Neural-network predictions for real and hypothetical materials.

Crystal; Symmetry; Theory; Total IR intensity [km/mol]
In4AlSb5; #160; ML-r2SCAN+rVV10 and r2SCAN; 1468
Ba2HoBiO6; #2; ML-DFT-r2SCAN; 8271
CsTb2CuSe4; #63; ML-DFT-r2SCAN; 1667
Ta3Co4Bi2Sb2; #121; ML-DFT-r2SCAN; 4606
GdZn4O10; P-1; ML-r2SCAN+U and HSE06; 4747
Hf7TiO16; #111; ML-r2SCAN+U and HSE06; 26689
RaTiN2; #64; ML-r2SCAN+rVV10 and r2SCAN; 6085
Na3Ga2F9; P63/mmc; ML-DFT-r2SCAN; 2485
SnNF; #36; ML-r2SCAN+rVV10 and r2SCAN; 1845
MgZnS2; #8; ML-DFT-r2SCAN; 1333
Cd2Cr3HfO8; #1; ML-r2SCAN and HSE06; 10830
Mg3H3N; #187; ML-DFT-r2SCAN; 8080
PrTeBr; #129; ML-DFT-r2SCAN; 558
Rb3Sb (trirubidium antimonide); #194; ML-r2SCAN+rVV10 and r2SCAN; 261
CaThV2O8; #166; ML-DFT-r2SCAN; 12351
Bi2MoO4(TeO3)2; #15; ML-r2SCAN+rVV10 and r2SCAN; 17172